| compound | functional | remark | electron barrier [eV] |
|---|---|---|---|
| P4_2/mnm magnesium antimonate (001) covered by I4/mmm titanium trialuminide (101), coincidence cell 2 | ML-r²SCAN+rVV10 with HSE06 band edges | this method failed a lab check | 0.1 |
| I4mm BST50 (110) [perovskite (100)] covered by Fm-3m titanium nitride (100) | ML-r²SCAN+rVV10 with HSE06 band edges | this method failed a lab check | 0.1 |